ML estimates for possibly hypothetical materials:

We ran ML-r²SCAN on the AlSb(001)–MnCoSi interface and found that its γ_int is 2.36 J/m2.
We ran ML-r²SCAN on the 3C-SiC(001)–TaB interface and found that its γ_int is 2.63 J/m2.
We ran ML-r²SCAN on the H-terminated diamond(001)–CoGa3 interface and found that its γ_int is 1.18 J/m2.
We ran ML-r²SCAN on the Si(001)–VB2 interface, with segregated Al and found that its γ_int is 1.57 J/m2.